ML-DFT-r2SCAN predicts that PtTiCl6 in Fdd2 has a shear elastic modulus of 4.8 GPa.